Machine-learning estimates for known or invented materials (not calculations).

At the ML-PBEsol level, the (114) surface plane of tetragonal K3Ta2O7 (space group I4/mmm) shows a γ_surf of 0.51 J/m2.
According to ML-r²SCAN+rVV10, the (01-12) surface of GeTeSe4 (space group R-3m) has a γ_surf of 0.25 J/m2.
According to ML-r²SCAN, the (10-11) surface plane of trigonal Au4In3Sb3 (space group P3m1) has a γ_surf of 0.48 J/m2.
According to ML-r²SCAN, the (021) surface plane of monoclinic CuMg2PdO6 (space group P21/c) has a γ_surf of 1.23 J/m2.
According to ML-r²SCAN, the (001) surface plane of tetragonal LuU2O2Cr3 (space group I4/mmm) has a γ_surf of 1.46 J/m2.
According to ML-r²SCAN, the (100) surface plane of tetragonal Al5GeP4 (space group I-4m2) has a γ_surf of 0.91 J/m2.
At the ML-r²SCAN level, the (11-20) surface plane of hexagonal SmCo4Ag (space group P-6m2) shows a γ_surf of 1.58 J/m2.
According to ML-r²SCAN+U+rVV10, the (100) surface of CuZrO3 (space group P4/m) has a γ_surf of 1.25 J/m2.
According to ML-r²SCAN, the (010) surface of Sb3ScSe8 (space group Cm) has a γ_surf of 0.30 J/m2.
According to ML-r²SCAN, the (100) surface of Li3Ca4SiRh3N8 (space group P2) has a γ_surf of 1.11 J/m2.
At the ML-r²SCAN level, the (112) surface of ScPtGa (space group Pnma) shows a γ_surf of 1.45 J/m2.
According to ML-r²SCAN, the (1-10) surface plane of triclinic ZrGe4O10 (space group P-1) has a γ_surf of 1.11 J/m2.
At the ML-r²SCAN+rVV10 level, the (130) surface plane of orthorhombic Zr4TeS2 (space group Cmcm) shows a γ_surf of 1.06 J/m2.
At the ML-r²SCAN level, the (001) surface of Cd2TeS (space group P-4m2) shows a γ_surf of 0.39 J/m2.
At the ML-r²SCAN level, the (101) surface plane of tetragonal MgZr2Al2 (space group P4/mbm) shows a γ_surf of 1.75 J/m2.
At the ML-r²SCAN+rVV10 level, the (110) surface plane of cubic ScTaOs2 (space group Fm-3m) shows a γ_surf of 3.19 J/m2.